At the ML-r2SCAN+rVV10 with HSE06 band edges level, the Sb(0001)/MgGa$_2$O$_4$(001) interface shows a barrier height Φ$_{Bn}$ of 1.91 eV.

According to ML-r2SCAN+U and HSE06, Sn$_2$FeBaF$_8$ [P$\bar{1}$, triclinic] has a high-frequency relative permittivity of 2.85.